Estimates, from a fitted model

Gd3Ba4AsO12    ML-estimated direct gap    5.41 eV
Ag2SbI5    ML-estimated direct gap    2.29 eV
W0.98Ni0.02S2    ML-estimated direct gap    1.44 eV